Machine-learning estimates, not calculations

According to ML-predicted r2SCAN+rVV10, YNiSb(110) on top of ScAuSn(100) has an ideal work of separation (W_sep) of 1.95 J m-2.
According to ML-predicted r2SCAN+rVV10, R-3m MgCN2(01-12) on R-3m La2GeI2(0001) has an ideal work of separation (W_sep) of 0.23 J m-2.
At the ML-predicted r2SCAN+rVV10 level, titanium disilicide (010) (C54 type) covered by beryllium(0001) (remark: this method has passed no lab check, and failed one on pairs that react) shows a separation work of 2.55 J m-2.
According to ML-predicted r2SCAN+rVV10, VNi3(101) on top of KPrO2(10-14) (remark: this method failed a lab check: work of separation) has an ideal work of separation (W_sep) of 1.3 J m-2.
According to ML-predicted r2SCAN+rVV10, hafnium dihydride (112) on top of calcium orthostannate (101) (remark: this method failed a lab check: work of separation) has an ideal work of separation (W_sep) of 1.79 J m-2.
According to ML-predicted r2SCAN+rVV10, gadolinium antimonide (100) on top of TbHg(111) has an ideal work of separation (W_sep) of 1.88 J m-2.
At the ML-predicted r2SCAN+rVV10 level, thorium mononitride (111) on top of SrMg2Bi2(0001) (remark: this method failed a lab check: work of separation) shows an ideal work of separation (W_sep) of 1.31 J m-2.
According to ML-predicted r2SCAN+rVV10, Fm-3m ZrN(100) on Pm-3m TbHg(111) has an ideal work of separation (W_sep) of 2.02 J m-2.
According to ML-predicted r2SCAN+rVV10, lithium niobate-structured lithium niobate (11−20) covered by ruthenium aluminide (110) (remark: this method failed a lab check: a work of adhesion's change between two substrates) has a separation work of 1.54 J m-2.
At the ML-predicted r2SCAN+rVV10 level, niobium diantimonide (20-1) on top of Mg2PN3(100) (remark: this method failed a lab check: work of separation) shows an ideal work of separation (W_sep) of 0.72 J m-2.
At the ML-predicted r2SCAN+rVV10 level, Fm-3m Au(111) on P4/mbm Ta3B2(110) shows an ideal work of separation (W_sep) of 4.17 J m-2.
According to ML-predicted r2SCAN+rVV10, cuprous oxide (111) on top of tin monosulfide (100) has an ideal work of separation (W_sep) of 0.85 J m-2.
At the ML-predicted r2SCAN+rVV10 level, Co2MnAl(100) on top of hafnium(10-10) shows an ideal work of separation (W_sep) of 4.42 J m-2.
At the ML-predicted r2SCAN+rVV10 level, B-ended rhenium diboride-structured rhenium diboride (0001) covered by aluminum(001) (remark: this method has passed no lab check, and failed one on pairs that react) shows a separation work of 2.21 J m-2.
According to ML-predicted r2SCAN+rVV10, YAg(100) on top of sodium(100) has an ideal work of separation (W_sep) of 1.14 J m-2.
According to ML-predicted r2SCAN+rVV10, titanium trialuminide (001) on top of beryllium(10-10) has an ideal work of separation (W_sep) of 3.36 J m-2.
At the ML-predicted r2SCAN+rVV10 level, dizirconium silicide (101) on top of molybdenum disilicide (101) shows an ideal work of separation (W_sep) of 3.7 J m-2.
According to ML-predicted r2SCAN+rVV10, fluorite-structured barium fluoride (110) covered by strontium(111) (remark: this method failed a lab check: a work of adhesion's change between two substrates) has a separation work of 0.49 J m-2.
At the ML-predicted r2SCAN+rVV10 level, CaTi2O4(010) on top of boron subphosphide (01-12) (remark: this method failed a lab check: work of separation) shows an ideal work of separation (W_sep) of 3.27 J m-2.
At the ML-predicted r2SCAN+rVV10 level, copper(100) on top of potassium cuprate(III) (010) (remark: this method failed a lab check: work of separation) shows an ideal work of separation (W_sep) of 0.32 J m-2.
At the ML-predicted r2SCAN+rVV10 level, Ta4N5(100) on top of molybdenum(110) shows an ideal work of separation (W_sep) of 3.7 J m-2.
According to ML-predicted r2SCAN+rVV10, Nb-ended 211 MAX-structured Nb2AlC(0001) covered by lead(111) (remark: this method has passed no lab check, and failed one on pairs that react) has a separation work of 2.7 J m-2.
At the ML-predicted r2SCAN+rVV10 level, Ru(0001) on B-ended YB2(0001) (aluminium diboride structure) (remark: this method has passed no lab check, and failed one on pairs that react) shows a separation work of 5.95 J m-2.
According to ML-predicted r2SCAN+rVV10, tungsten monoboride (001) on top of zirconium germanate (001) (remark: this method failed a lab check: work of separation) has an ideal work of separation (W_sep) of 1.18 J m-2.